Q: What does ML-HSE06 give for Hf on Mg's site in MgAu2O4 (I41/a) (remark: further charges may be stable)?
A: The trap level E$_{t}$ − E$_{v}$ (+1/0) is 2.43 eV.

Task: estimate the ML-r2SCAN+rVV10 result for RuY$_{2}$O$_{7}$ (P-1).
Answer: hole mass 5.5 mₑ

Task: estimate the ML-r2SCAN with HSE06 band edges result for a Se$_{\mathrm{N}}$ center in Sr$_{7}$SiN$_{6}$ (Pbcn) (remark: further charges may be stable).
Answer: trap level E$_{t}$ − E$_{v}$ (+1/0) 2.20 eV

Q: What does ML-r2SCAN+rVV10 give for amorphous W84Ca16 oxide (remark: a learned potential made the glass)?
A: The volumetric mass density is 5.30 g/cm^3.

Task: estimate the ML-r2SCAN+rVV10 result for Cd$_{3}$Rb$_{2}$I$_{8}$ (C2/m).
Answer: estimated VBM–CBM gap 3.00 eV

Q: What does ML-HSE06 give for In$_{4}$GeSiTe$_{2}$ (I-4)?
A: The estimated VBM–CBM gap is 0.82 eV.

Task: estimate the ML-r2SCAN result for ordered NbW$_{0.8}$Mo$_{0.2}$ (P4/mmm).
Answer: formation energy -0.07 eV/atom

Q: What does ML-r2SCAN+rVV10 give for glassy Zr$_{0.32}$Hf$_{0.26}$Y$_{0.25}$Ca$_{0.17}$O$_{1.705}$ (remark: a learned potential made the glass)?
A: The volumetric mass density is 6.07 g/cm^3.

Q: What does ML-r2SCAN give for PtPd$_{2}$Sc$_{2}$ (Immm)?
A: The B$_{0}$ is 136 GPa.

Q: What does ML-r2SCAN give for InCd$_{2}$Mg$_{5}$TlS$_{8}$ (P2$_{1}$/m)?
A: The estimated VBM–CBM gap is 1.43 eV.

Task: estimate the ML-r2SCAN result for ZrHfSi2 (Pmn21).
Answer: B$_{0}$ 153 GPa

Q: What does ML-PBEsol with spin–orbit coupling give for YNiGe2 (P4/nmm)?
A: The ρ(300 K) is 34.1 micro-ohm cm.